SrCaZn2Ga2 (P-3m1); ML-r²SCAN; plasma energy: 4.02 eV
tetragonal Pr₇Zr₂FeGe₁₅W₇ (P4mm); ML-r²SCAN; plasma energy: 2.34 eV
tetragonal LaCu₄Si₂ (I4/mmm); ML-r²SCAN; plasma energy: 4.79 eV
hexagonal La₃Y₂Pd₃ (P6₃/mcm); ML-r²SCAN; plasma energy: 2.37 eV
orthorhombic Ta₃IrB₃ (Cmcm); ML-r²SCAN; plasma energy: 3.92 eV
cubic HfFeCoSn (F4̄3m); ML-r²SCAN; plasma energy: 3.40 eV
cubic Co₂ZrZn (Fm3̄m); ML-r²SCAN; plasma energy: 3.35 eV
tetragonal BaIrMnAl₂ (P4/mmm); ML-r²SCAN; plasma energy: 2.25 eV
cubic ordered Ti₀.₇₅Zr₀.₂₅C (Pm3̄m); ML-r²SCAN; unscreened plasma frequency ω_p from the r²SCAN functional: 3.50 eV
monoclinic Y₉Lu₂Mg₄In₂₁Pt₁₂ (C2/m); ML-r²SCAN; plasma energy: 3.02 eV
trigonal P₃S₄ (P3̄m1); ML-r2SCAN+rVV10; plasma energy: 2.75 eV
Cs2RbZnF6 (Fm-3m); ML-r²SCAN; plasma energy: 0.73 eV